Surrogate-model predictions

Crystal	Functional	Remark	Work per unit area to separate the interface into two free surfaces [J/m²]
film of TaGe2(10-11) on FePt(001)	estimated r2SCAN+rVV10	-	4.11
Fm-3m Co(111) on F-43m GaP(111)B	estimated r2SCAN+rVV10	this method failed a lab check: work of separation	2.91
P63/mmc NiSb(10-11) on P-62m Pd2Si(0001)	estimated r2SCAN+rVV10	-	2.65
film of Nb3Si2(100) on PtCoO2(11-20)	estimated r2SCAN+rVV10	-	3.95